Within ML-DFT (r2SCAN), Ni solute in Ti at 800 K is found to have a grain boundary segregation free energy of -0.63 eV.

Within ML-r2SCAN and HSE06, PbAg2F8 (C2/m, monoclinic) is found to have an ε(0) of 7.7.

Gd in dilute solid solution in Al (aluminum) (Fm-3m, cubic) was studied in ML-DFT (r2SCAN), where its enthalpy of dissolution of the solute from its elemental form equals -0.30 eV.

Within ML-r2SCAN+rVV10, WHgCs2Se3S (Cm, monoclinic) is found to have an ε(0) of 7.8.